# Machine-learning estimates

Crystal  Space group  Case  Method  Ionization potential [eV]
Rb2LiPaTe4 (rubidium lithium protactinium telluride)  P2/m  (001)-oriented surface, from the bulk band edges  ML-hybrid DFT (HSE06)  2.8
LaY3V4O16 (lanthanum yttrium vanadium oxide)  C222  (131)-oriented surface, from the bulk band edges  ML-hybrid DFT (HSE06)  8.4